formula	space group	system	method	remark	result
W(100)/α-In2Se3 monolayer (tetrahedral In down) junction	-	-	ML-r2SCAN+rVV10 with HSE06 band edges	this method failed a lab check	E_c − E_F at the interface 0.40 eV
ReP4	P2_12_12_1	-	ML-DD-r2SCANH	-	predicted band gap 1.05 eV
InP/GaAs0.0625P0.3125Sb0.625 on InP(110)	-	-	ML-HSE06+SOC	this method failed a lab check	E_c(GaAs0.0625P0.3125Sb0.625) - E_c(InP) 0.33 eV
ZnSe	R3m	interchange of one Se atom and one Zn atom, charge: 0	ML-r2SCAN	-	energy required to interchange two atoms on nearby lattice sites 6.06 eV